Crystal, Symmetry, Theory, Estimated direct band gap [eV]
NaCu2SbSe4, No. 121, ML-r²SCAN+rVV10, 0.25
C4H10Cl4O2Se, No. 4, ML-HSE06, 4.10
titanium copper molybdenum oxide (TiCu2MoO7), No. 6, ML-r2SCAN, 1.21
rubidium zinc fluoride (Rb2ZnF6), No. 225, ML-HSE06, 2.15
mercury indium aluminum telluride (Hg2InAlTe4), No. 121, ML-HSE06, 0.85
intermetallic Nb2Co2GaBi, No. 122, ML-GW (G0W0@r²SCAN), 1.06
rubidium lanthanum scandium telluride (Rb3LaSc2Te6), No. 39, ML-r²SCAN+rVV10, 1.45
B3AsSe2, No. 186, ML-r²SCAN+rVV10, 2.59
P16H16BrMnN2O3, No. 4, ML-HSE06, 2.40
Mn6Al2H12O3, No. 2, ML-HSE06, 3.33
radium magnesium rhenium oxide (Ra4MgRe2O12), No. 164, ML-r2SCAN, 2.47
C14H12MgN2O6, No. 8, ML-HSE06, 4.15
RbFe2GeBr8, No. 1, ML-r²SCAN+U+rVV10, 1.48
KB4O6, No. 148, ML-r2SCAN, 4.06
lithium barium indium sulfide (LiBaInS3), No. 63, ML-r2SCAN, 2.10
ZnGeSe2, R3m, ML-r²SCAN+rVV10, 1.49